Values estimated by a neural network for real and hypothetical materials (not calculations).

ML-r²SCAN+rVV10 run on orthorhombic GaInS2Se (P212121), neutral selenium vacancy (VSe), Se-rich finished: defect formation energy = 2.11 eV
an ML model of the study of a defect (r²SCAN, against HSE06's band edges) run on triclinic Ag3Cu3P2S8 (P1), iron at the silver position (FeAg) (remark: further charges may be stable) finished: defect formation energy E_f (E_F at midgap, most favorable chemical potentials) = 1.04 eV
ML-r²SCAN+rVV10 run on rhombohedral Se3SiTe3Th8 (R-3m), Si–Te exchange defect, charge: 0 finished: formation energy of a pair of neighbouring anti-site defects = 0.23 eV
ML-DFT-r2SCAN run on amorphous Te76Al24 oxynitride with 6% N (remark: a learned potential made the glass) finished: formation energy E_f = -1.76 eV atom⁻¹